K2Rb6NbV3Zn8Te16 (space group P-42m) by ML-DFT-HSE06 → estimated energy gap 0.91 eV
B7Ba3HO24Si5 (space group P1) by ML-GW (G₀W₀@r2SCAN) → estimated energy gap 8.90 eV
As3Ba5I (space group P42_12) by ML-DFT-HSE06 → estimated energy gap 1.61 eV
GaGdO3 (space group R-3c) by ML-DFT-HSE06 → estimated energy gap 5.79 eV
O6PdY2Zn (space group P2_1/c) by ML-DFT-HSE06 → estimated energy gap 3.09 eV
BaSr26O27 (space group Fm-3m) by ML-DFT-HSE06 → estimated energy gap 4.74 eV
Ag2O7Si3 (space group P-31m) by ML-DFT-HSE06 → estimated energy gap 3.56 eV
La4ScTe5 (space group R-3m) by ML-DFT-HSE06 → estimated energy gap 0.00 eV